Learned estimates of DFT results (not simulated directly).

| Compound | Space group | Functional | Remark | Result |
|---|---|---|---|---|
| rhombohedral ordered Cd0.5Zn0.5Br2 | R-3m | ML-r²SCAN+rVV10 | - | bulk elastic modulus 22.0 GPa |
| glassy SiCaON (30.2 at.% Si, 9 at.% Ca, 43.8 at.% O and 17 at.% N) | - | ML-r2SCAN meta-GGA | a learned potential made the glass | low-frequency dielectric constant 7.5 |
| Li5PtO5 | C2/m | ML-r²SCAN, quasi-harmonic to first order | - | average linear CTE at 300 K (r2SCAN) 18.0 ×10⁻⁶ K⁻¹ |
| Co2Si(001) [Pnma] deposited on Cd2GeAs4(001) [Pnma] | - | ML-r²SCAN+rVV10 with HSE06 band edges | this method failed a lab check | Schottky barrier height for electrons 0.63 eV |
| β-Al0.75In0.5Ga0.75O3/β-Al1.25In0.5Ga0.25O3 interface, pseudomorphic on β-Al0.25Ga1.75O3(010) | - | an ML model of a dielectric-dependent hybrid + SOC | this method failed a lab check | Ev(first layer) - Ev(second layer) 0.19 eV |
| monoclinic Ca2ZnN2 | C2/m | ML-r2SCAN meta-GGA | - | G 40.4 GPa |
| rhombohedral Sc4PdMgAl2 | R-3m | ML-r2SCAN meta-GGA | - | G 42.1 GPa |
| triclinic K7Rb3ZnAt7Br19 | P-1 | ML-r²SCAN+rVV10 | - | me* 1.59 mₑ |
| tetragonal Ag2MgSiO4 | I-42m | ML-GW (G0W0 from r²SCAN) | - | predicted electronic band gap 2.65 eV |
| BaMg2As2(0001) [P-3m1]/ZrSiO4(110) [I41/amd] stack | - | ML-r²SCAN+rVV10 | this method failed a lab check | work of interfacial separation 0.63 J/m^2 |
| monoclinic ordered CoGe0.75Si0.25 | P21/m | ML-DFT (PBEsol) | - | ρ(300 K) 17.4 micro-ohm cm |
| monoclinic ordered NbZn2In0.5Ga0.5O6 | C2/c | ML-HSE06 hybrid DFT | - | predicted electronic band gap 4.12 eV |